Surrogate-model predictions

Task: estimate the estimated r2SCAN+rVV10 result for I4/mcm CuAl2(211) on P63/mmc MnBi(10-10).
Answer: work of separation 1.27 J/m²

Task: estimate the estimated r2SCAN+rVV10 result for AgGaTe2(110) with a CuAl(11-2) overlayer (remark: this method failed a lab check: work of separation).
Answer: work of separation 1.2 J/m²

Task: estimate the estimated r2SCAN+rVV10 result for Sr2Sn(001) with a SrCO3(100) overlayer.
Answer: work of separation 1.12 J/m²

Q: What does estimated r2SCAN+rVV10 give for Sr3SiO(010) with a Nb5Si3(100) overlayer (remark: this method failed a lab check: work of separation)?
A: The work of separation is 1.68 J/m².

Task: estimate the estimated r2SCAN+rVV10 result for Ba2ZnO3(001) with a GaAs(100) overlayer.
Answer: work of separation 1.1 J/m²

Q: What does estimated r2SCAN+rVV10 give for I41md NbP(101) on Pm-3m Pd3Sn(100)?
A: The work of separation is 3.69 J/m².

Q: What does estimated r2SCAN+rVV10 give for P4/nmm SnO(001) on P-43m Cu3VSe4(100)?
A: The work of separation is 0.66 J/m².

Q: What does estimated r2SCAN+rVV10 give for Pd2Ge(10-10) with a TiSe2(0001) overlayer?
A: The work of separation is 1.04 J/m².

Task: estimate the estimated r2SCAN+rVV10 result for NiF2(110) with a Cu3Sn(100) overlayer (remark: this method failed a lab check: work of separation).
Answer: work of separation 0.65 J/m²

Task: estimate the estimated r2SCAN+rVV10 result for Fm-3m NbN(100) on F-43m AgI(110) (remark: this method failed a lab check: work of separation).
Answer: work of separation 0.57 J/m²

Q: What does estimated r2SCAN+rVV10 give for Pd3S(001) with a Hf3AlN(021) overlayer?
A: The work of separation is 3.91 J/m².

Task: estimate the estimated r2SCAN+rVV10 result for P63/m Ba4Ta2O9(0001) on Pn-3m Cu2O(111).
Answer: work of separation 0.71 J/m²

Q: What does estimated r2SCAN+rVV10 give for the Si-terminated W5Si3(110)/Ir(111) interface (remark: this method has passed no lab check, and failed one on pairs that react)?
A: The work of separation is 4.28 J/m².

Task: estimate the estimated r2SCAN+rVV10 result for Ce(111) on TaN(11−20) (ε-TaN structure) (remark: this method has passed no lab check, and failed one on pairs that react).
Answer: work of separation 3.2 J/m²

Task: estimate the estimated r2SCAN+rVV10 result for β-Co(111) with a NbPd3(112) overlayer.
Answer: work of separation 3.95 J/m²

Task: estimate the estimated r2SCAN+rVV10 result for polar orthorhombic ZrO2(110) with a ScAlO3(001) overlayer.
Answer: work of separation 2.51 J/m²

Task: estimate the estimated r2SCAN+rVV10 result for I-42d SiO2(001) on Pnnm OsP2(010).
Answer: work of separation 1.67 J/m²

Q: What does estimated r2SCAN+rVV10 give for V2GaC(0001) with a Nb5N6(10-10) overlayer?
A: The work of separation is 4.22 J/m².

Q: What does estimated r2SCAN+rVV10 give for Fm-3m Pt(110) on P63/mcm Sc5Si3(0001)?
A: The work of separation is 5.98 J/m².

Task: estimate the estimated r2SCAN+rVV10 result for LiC(011) with a Nb3Sn(100) overlayer (remark: this method failed a lab check: work of separation).
Answer: work of separation 1.5 J/m²

Q: What does estimated r2SCAN+rVV10 give for Pm-3m LaZn(110) on F-43m LuNiSb(100) (remark: this method failed a lab check: work of separation)?
A: The work of separation is 1.95 J/m².

Task: estimate the estimated r2SCAN+rVV10 result for HfSi(210) with a NbP(103) overlayer.
Answer: work of separation 2.55 J/m²

Q: What does estimated r2SCAN+rVV10 give for Cmc21 MoP2(010) on Immm Rb2PtS2(001) (remark: this method failed a lab check: work of separation)?
A: The work of separation is 0.55 J/m².

Q: What does estimated r2SCAN+rVV10 give for LaTe(100) with an In(110) overlayer?
A: The work of separation is 1.26 J/m².